Estimates for ideal, clean interfaces

ML-predicted r2SCAN+rVV10 predicts that a TiSi2(010) [Cmcm]/Nb2Se3(10-1) [P21/m] stack has a work of separation of 1.54 J/m². ML-predicted r2SCAN+rVV10 predicts that an YAg(100) [Pm-3m]/Ba3SiO5(001) [I4/mcm] stack (remark: this method failed a lab check: work of separation) has a work of separation of 1.26 J/m². ML-predicted r2SCAN+rVV10 predicts that a Tm(0001) [P63/mmc]/Nb2AlC(0001) [P63/mmc] stack has a work of separation of 3.58 J/m². ML-predicted r2SCAN+rVV10 gives Fm-3m Pt(100) on P63/mmc Co(10-11) a work of separation of 4.72 J/m².